# Output of a DFT surrogate for possibly hypothetical materials

ML-r²SCAN predicts that the a-SiO2/a-HfO2 heterostructure with a ternary oxide interlayer of 50 cation% Al and 50 cation% Ho at a cation sheet density of 10.9×10¹⁴ cm⁻² (remark: a learned potential made the glass; this method failed a lab check; the HfO2 is largely crystalline) has a shift in threshold voltage of -0.152 V. ML-r²SCAN gives amorphous SiO2/HfO2 with an oxide layer of 75% Pm and 25% Pb (remark: a learned potential made the glass; this method failed a lab check; the HfO2 is largely crystalline) a shift in threshold voltage of -0.669 V. ML-r²SCAN gives amorphous SiO2/HfO2 with an oxide layer of 75% Mo and 25% Mg (remark: a learned potential made the glass; this method failed a lab check; the HfO2 is largely crystalline) a shift in threshold voltage of -0.246 V. ML-r²SCAN predicts that amorphous SiO2/HfO2 with an oxide layer of 50% Ho and 50% Y (remark: a learned potential made the glass; this method failed a lab check; the HfO2 is largely crystalline) has a shift in threshold voltage of -0.366 V.